# Predictions of a model fitted to DFT for possibly hypothetical materials (not simulated directly)

Cs2FeCoP4C6N2 (space group P21)
functional: ML-DFT (r2SCAN)
hole mass: 5.8 m_e

Nb2Rh6B (space group Fm-3m)
functional: ML-DFT (r2SCAN)
formation energy: -0.60 eV per atom

cubic RbAu (110)/tetragonal Pb2ZrTiO6 (110) [perovskite (100)]
functional: ML-r2SCAN+rVV10 with HSE06 band edges
valence offset (film less substrate): 2.16 eV

Ir (111) coating on N-terminated Ta2N (−12−11)
functional: ML-r2SCAN+rVV10
remark: this method failed a lab check
work of separation: 4.28 J/m²

Pt3Te4 in contact with GaN (10-10)
functional: ML-DFT (r2SCAN)
interface energy: 1.63 J/m²

NiSi2 in contact with β-Ga2O3 (-201)
functional: ML-r2SCAN with HSE06 band edges
remark: this method failed a lab check
electron barrier: -0.06 eV

TiAl (101) coating on quartz-type GeO2 (0001)
functional: ML-r2SCAN+rVV10 with HSE06 band edges
electron barrier: 0.61 eV

Cd (0001) coating on SrO (001)
functional: ML-r2SCAN+rVV10 with HSE06 band edges
electron barrier: 2.29 eV

Y2Ir4VGa3 (space group P-4m2)
functional: ML-DFT (r2SCAN)
plasma frequency: 2.63 eV

GaP/In0.4375Ga0.5625As0.1875P0.8125 heterostructure on AlAs0.4375P0.5625(001)
functional: ML-HSE06 with spin–orbit coupling
remark: this method failed a lab check
electron barrier from the first layer into the second: 0.05 eV

Pm-3m LaMg(100) on F-43m GaAs(100)
functional: ML-r2SCAN+rVV10 with HSE06 band edges
remark: this method failed a lab check
electron barrier: 0.66 eV

P63/mmc Nb2AlC(0001) on P41212 TeO2(101)
functional: ML-r2SCAN+rVV10
remark: this method failed a lab check
work of separation: 4.25 J/m²

Sr3La12Ag (space group P4/mmm)
functional: ML-DFT (r2SCAN)
formation energy: 0.03 eV per atom

Zr impurity in Ru at T = 600 K
functional: ML-DFT (r2SCAN)
free energy of segregation to grain boundaries: -0.64 eV

P-3m1 Ba3MgNb2O9(0001) on Pca21 ZrO2(210)
functional: ML-r2SCAN+rVV10
remark: this method failed a lab check
work of separation: 1.84 J/m²

Mn2P2O7 (space group C2/c), neutral phosphorus monovacancy, in the phosphorus-rich limit
functional: ML-DFT (r2SCAN)
formation energy: 9.43 eV

Lu2UO6 (space group P321)
functional: ML-r2SCAN+U and HSE06
static dielectric constant: 16.9

WMo2N3 (space group Pmmm), (011) slab
functional: ML-r2SCAN+rVV10
work function: 4.84 eV

LaTaO4 (space group P21/c), hydrogen interstitial defect, optimal growth conditions for forming the defect
functional: ML-r2SCAN with HSE06 band edges
remark: further charges may be stable
formation energy with Fermi level in mid gap: 0.13 eV

Ag3Al4 (space group R-3m)
functional: ML-DFT (r2SCAN)
shear modulus: 38.8 GPa

Y2VGa5Ir6 (space group P21/m)
functional: ML-DFT (r2SCAN)
resistivity at 300 K: 60 μΩ cm

Zr7Sc3Hf2 (space group Cmmm), neutral scandium monovacancy, in the scandium-rich limit
functional: ML-DFT (PBEsol)
formation energy: 2.13 eV

Al5Nb3O12 (space group P-3c1), neutral niobium monovacancy, in the niobium-rich limit
functional: ML-DFT (r2SCAN)
formation energy: 3.32 eV

LaYRh4Ge4 (space group P4/mmm)
functional: ML-DFT (r2SCAN)
plasma frequency: 3.89 eV

TiCaSn (space group Cc), temperature: 300
functional: ML-DFT (r2SCAN)
mean lattice thermal conductivity with one isotope of each element at 300 K by the Boltzmann equation in r2SCAN: 3.8 W/(m K)

LaNb3O9 (space group Pnma), neutral oxygen monovacancy, in the oxygen-rich limit
functional: ML-DFT (r2SCAN)
formation energy: 4.96 eV

Ba2AlZn2S2F7 (space group Pnma)
functional: ML-DFT (r2SCAN)
hole mass: 2.05 m_e

4H-SiC–B0.6P0.4O1.9 interface
functional: ML-r2SCAN with hybrid band edges
remark: a learned potential made the glass; this method failed a lab check
electron barrier: 4.42 eV

Ge/ZnTe0.6875S0.3125 heterostructure on Si(001)
functional: ML-HSE06 with spin–orbit coupling
remark: this method failed a lab check
electron barrier from the first layer into the second: 0.15 eV

Al3Si2Te5 (space group Cc)
functional: ML-r2SCAN+rVV10
estimated band gap: 1.24 eV

MgMn2As2 (space group P-3m1), at a temperature of 300 K
functional: ML-DFT (r2SCAN)
isotopically pure lattice thermal conductivity: 2.59 W/(m K)

W (110) coating on LiYF4 (101)
functional: ML-r2SCAN+rVV10 with HSE06 band edges
electron barrier: 3.90 eV